1. cubic Ge10Te3 (Im-3, #204): ML-r²SCAN+rVV10 estimated band gap 0.35 eV
2. AlAs1−xPx (x = 0.25)/AlAs1−xPx (x = 0.4375) heterojunction on a (001) GaAs substrate: ML-HSE06+SOC (remark: this method failed a lab check) hole barrier from the first layer into the second 0.06 eV
3. double-layer CaPS3: ML-r²SCAN+rVV10 (remark: this method failed a lab check) work of separation 0.203 J/m²
4. trigonal HgGeB4C16Sb16 (P-3m1, #164): ML-HSE06+D3 estimated band gap 0.00 eV
5. cubic Mn (Fm-3m, #225), antimony dissolved at low concentration: ML-r2SCAN heat of solution from its element -0.01 eV
6. LaCuOS (102) [P4/nmm] on Nd2S3 (101) [Pnma], lattice match 2: ML-r²SCAN+rVV10 (remark: this method failed a lab check) work of separation 1.01 J/m²
7. AlAs0.75P0.25/AlAs on InAs0.625P0.375(110): ML-HSE06+SOC (remark: this method failed a lab check) hole barrier from the first layer into the second -0.04 eV
8. monoclinic MgSr8Ba2 (31-2) surface (C2/m, #12): ML-r2SCAN surface energy 0.36 J/m2
9. trigonal NaKGeF6 (P-3, #147): ML-HSE06 estimated band gap 8.77 eV
10. film of SbAl on HfO2: ML-r2SCAN (remark: a learned potential made the glass; this method failed a lab check) effective work function 3.54 eV
11. amorphous Fe74As9P7Se10 (at.%): ML-r2SCAN (remark: a learned potential made the glass; the modulus is about 15% above a fully relaxed glass's) Young's modulus 106 GPa
12. PbTe (111) [Fm-3m]/CuBSe2 (101) [I-42d] heterointerface, lattice match 2: ML-r²SCAN+rVV10 with HSE06 band edges valence offset (film less substrate) 0.18 eV
13. monolayer ZrSe2 on Os(0001): ML-r²SCAN+rVV10 with HSE06 band edges (remark: this method failed a lab check) electron barrier 0.39 eV
14. amorphous (Ta2O5)0.331(Nb2O5)0.244(HfO2)0.425: ML-r²SCAN with HSE06's shift (remark: a learned potential made the glass; this method failed a lab check) estimated Tauc gap 4.41 eV
15. GaP1−xNx (x = 0.3125)/AlAs1−xSbx (x = 0.125) heterojunction on a (001) Ge substrate: ML-HSE06+SOC (remark: this method failed a lab check) hole barrier from the first layer into the second 0.06 eV
16. trigonal Nb3C2HS (P-3m1, #164): ML-r²SCAN, from the Fermi surface mean plasma frequency 3.98 eV